Predictions of a model fitted to DFT for materials that may not exist.

At the ML-r²SCAN level, LaTaW2C4 (P63mc) shows a shear modulus μ of 159 GPa.
According to ML-r²SCAN, LiAl4BO8(100) (F-43m) has a surface energy of 1.52 J/m2.